formula	symmetry	case	functional	result
orthorhombic TiGa2Ge	Amm2	(115) slab	ML-r2SCAN	surface energy per unit area 1.1 J/m^2
tetragonal Ca21InAg21Sn2Sb8P14	P4mm	-	ML-r2SCAN	enthalpy of formation -0.8 eV per atom